Machine-learning estimates, not calculations

Formula & Functional & Remark & Result \\
\hline
Ni(001)/Al-ended Nb2AlC(0001) interface & ML-r2SCAN+rVV10 & this method has passed no lab check, and failed one on pairs that react & work of interfacial separation per unit area 4.67 J m-2 \\
Co(0001) on KTaO3(110) (cubic perovskite structure) & ML-r2SCAN+rVV10 & this method failed a lab check: a work of adhesion's change between two substrates & work of interfacial separation per unit area 1.12 J m-2 \\
film of Ti(0001) (P63/mmc) on KAlF4(001) (P4/mbm) & ML-r2SCAN+rVV10 & this method failed a lab check: work of separation & interface separation energy 0.14 J m-2 \\
Ccce AuSn4(001) on Pna21 ZnCl2(110) & ML-r2SCAN+rVV10 & this method failed a lab check: work of separation & interface separation energy 0.4 J m-2 \\
film of Hf2S(10-12) (P63/mmc) on PbTe(100) (Fm-3m) & ML-r2SCAN+rVV10 & this method failed a lab check: work of separation & interface separation energy 2.17 J m-2 \\
film of Ti(10-10) (P63/mmc) on LaOF(001) (P4/nmm) & ML-r2SCAN+rVV10 & this method failed a lab check: work of separation & interface separation energy 1.56 J m-2 \\
film of Tc(10-11) (P63/mmc) on B13C2(0001) (R-3m) & ML-r2SCAN+rVV10 & - & interface separation energy 5.17 J m-2 \\
film of RhTe(10-10) (P63/mmc) on TaSe3(001) (P21/m) & ML-r2SCAN+rVV10 & - & interface separation energy 0.37 J m-2 \\
film of Sn(100) (I41/amd) on YCo5(0001) (P6/mmm) & ML-r2SCAN+rVV10 & - & interface separation energy 2.92 J m-2 \\
film of V2AlC(0001) (P63/mmc) on CaGa4O7(110) (C2/c) & ML-r2SCAN+rVV10 & this method failed a lab check: work of separation & interface separation energy 3.01 J m-2 \\
film of Nb(100) (Im-3m) on NbAs(103) (I41md) & ML-r2SCAN+rVV10 & - & interface separation energy 3.61 J m-2 \\
Mg(0001)/ZnTiO3(10−14) interface & ML-r2SCAN+rVV10 & this method failed a lab check: a work of adhesion's change between two substrates & work of interfacial separation per unit area 1.2 J m-2 \\
Fm-3m Pt(100) on Pmc21 AlInN2(010) [wurtzite (10-10)] & ML-r2SCAN+rVV10 & this method failed a lab check: work of separation & interface separation energy 3.18 J m-2 \\
Sr(001)/MoN-ended MoN(11−20) interface & ML-r2SCAN+rVV10 & this method has passed no lab check, and failed one on pairs that react & work of interfacial separation per unit area 1.79 J m-2 \\
film of TaN(10-10) (P-6m2) on Pb(110) (Fm-3m) & ML-r2SCAN+rVV10 & - & interface separation energy 0.95 J m-2 \\
P4/nmm ZrS(001) on Cmcm InI(010) & ML-r2SCAN+rVV10 & this method failed a lab check: work of separation & interface separation energy 0.4 J m-2 \\
TiAl(101)/CdF2(111) interface & ML-r2SCAN+rVV10 & this method failed a lab check: a work of adhesion's change between two substrates & work of interfacial separation per unit area 1.93 J m-2 \\
film of RuAl2(001) (Fddd) on BiOBr(001) (P4/nmm) & ML-r2SCAN+rVV10 & - & interface separation energy 0.38 J m-2 \\
film of VRh3(100) (Pm-3m) on ZrNi3(0001) (P63/mmc) & ML-r2SCAN+rVV10 & - & interface separation energy 4.67 J m-2 \\
P-3m1 CaMg2Sb2(0001) on Pnma LaLuO3(001) & ML-r2SCAN+rVV10 & - & interface separation energy 1.17 J m-2 \\
P63/mmc Dy(0001) on Ibam Ti6Ge5(010) & ML-r2SCAN+rVV10 & - & interface separation energy 2.86 J m-2 \\
TiAl(101)/TiB(101) interface & ML-r2SCAN+rVV10 & this method has passed no lab check, and failed one on pairs that react & work of interfacial separation per unit area 3.71 J m-2 \\
film of Ti2AlN(0001) (P63/mmc) on Ca2V2O7(001) (P-1) & ML-r2SCAN+rVV10 & this method failed a lab check: work of separation & interface separation energy 2.83 J m-2 \\
P63/mmc Ti2GaC(0001) on I4/mmm TiGa3(112) & ML-r2SCAN+rVV10 & - & interface separation energy 3.87 J m-2 \\
film of PdSi(011) (Pnma) on W2B(101) (I4/mcm) & ML-r2SCAN+rVV10 & - & interface separation energy 4.31 J m-2 \\
film of FeNi3(111) (Pm-3m) on AuSn(0001) (P63/mmc) & ML-r2SCAN+rVV10 & - & interface separation energy 2.74 J m-2 \\
Ni(001)/Mo2B(101) interface & ML-r2SCAN+rVV10 & this method has passed no lab check, and failed one on pairs that react & work of interfacial separation per unit area 4.72 J m-2 \\
film of Ni3S2(10-11) (R32) on Cu3NbS4(100) (P-43m) & ML-r2SCAN+rVV10 & this method failed a lab check: work of separation & interface separation energy 1.18 J m-2 \\
film of TiTc(100) (Pm-3m) on NbP(101) (I41md) & ML-r2SCAN+rVV10 & - & interface separation energy 5.4 J m-2 \\
Pnma ScAlO3(100) on P41212 SiO2(100) & ML-r2SCAN+rVV10 & - & interface separation energy 3.4 J m-2 \\
film of Th(100) (Fm-3m) on W(110) (Im-3m) & ML-r2SCAN+rVV10 & - & interface separation energy 3.57 J m-2 \\
Fm-3m VH2(110) on Pm-3m TbMg(100) & ML-r2SCAN+rVV10 & - & interface separation energy 2.57 J m-2 \\